Surrogate-model predictions for known or invented materials.

[ML-r²SCAN+rVV10] barium-nitrogen glass (56 at.% Ba and 44 at.% N, 2.188 g/cm3) (remark: a learned potential made the glass): modulus of elasticity = 31.8 GPa
[ML-r²SCAN+rVV10] B4AsSb3 (Pmn21, #31), (010) surface plane: surface energy per unit area = 1.06 J m⁻²
[ML-r²SCAN] BaPt2Al (Pmmn, #59) (remark: without LO-TO splitting): highest phonon wavenumber at q = 0 (without LO–TO splitting) = 329 cm⁻¹
[ML-r²SCAN] TaTi3N4 (Pm-3m, #221), (100) surface plane: surface energy per unit area = 1.49 J m⁻²
[ML-r²SCAN+rVV10] LiLa3SiS7 (P63, #173), temperature: 300: isotopically pure average lattice thermal conductivity at 300 K (r2SCAN, BTE) = 2.81 W/(m K)
[ML-HSE06 + SOC] Al0.4375Ga0.5625As/AlAs on GaAs0.875Sb0.125(001) (remark: this method failed a lab check): conduction band offset E_c(second layer) − E_c(first layer) = -0.22 eV
[ML-r²SCAN+rVV10] Al2PAs (P-4m2, #115), single As ↔ P site swap, charge: 0: site-exchange energy for two neighboring atoms = -0.03 eV
[an ML model of a dielectric-dependent hybrid + SOC] β-Ga2O3/β-Al0.75In0.5Ga0.75O3 on β-Al0.25Ga1.75O3(−201) (remark: this method failed a lab check): conduction band offset E_c(second layer) − E_c(first layer) = 0.18 eV